At the ML-r²SCAN level, the (100) surface plane of BaCoSi$_3$BN$_8$ (C2/m) shows an ionization energy of 3.37 eV. At the ML-r²SCAN level, the (001) surface of SrPtTi4O10 (P4/ncc) shows an ionization energy of 4.60 eV.